This document contains no calculations or measurements, only machine-learned estimates of what each named method would give. Some random noise has been added.

The short answer is that the surrogate r2SCAN+rVV10 relaxed separation energy per unit area for Pt(111) on rutile-type IrO2(110) with S at 0.42 monolayer coverage trapped beneath the film (remark: this method has passed no lab check, and failed one on pairs that react) is 1.36 J/m².
Here the relaxed work of separation (impurity left on the energetically preferred surface) for the Ag(001)-on-Ti2N(101) (anti-rutile structure) interface carrying C at an areal density of 4.1 nm^-2 (remark: not checked against measurements) is given by surrogate r2SCAN as 1.7 J/m².
Surrogate r2SCAN+rVV10 predicts the relaxed film-substrate work of separation for Sn(100) on W5Si3-type Mo5Si3(101) with F at a coverage of 0.17 ML where the two meet (remark: this method has passed no lab check, and failed one on pairs that react) to be 1.5 J/m2.
The surrogate r2SCAN number for the interfacial work of separation (both surfaces relaxed, impurity retained by the one that binds it more strongly) of an overlayer of Ba(110) on TiC(110) (rock salt structure) with 7.6e14 atoms/cm² of Si at the buried interface (remark: not checked against measurements) is 1.78 J/m2.
If you need the relaxed separation work for the CoAl(110)/WSi-ended W5Si3(110) (W5Si3 structure) interface after the addition of 5.2 atoms of Si per square nanometre (remark: not checked against measurements), surrogate r2SCAN gives 2.3 J/m2.
With surrogate r2SCAN, the work of separation after relaxation for the Au(001)/FeB-type TiSi(110) stack with 11.7 atoms/nm² of Ti between the layers (remark: not checked against measurements) is about 2.78 J/m².
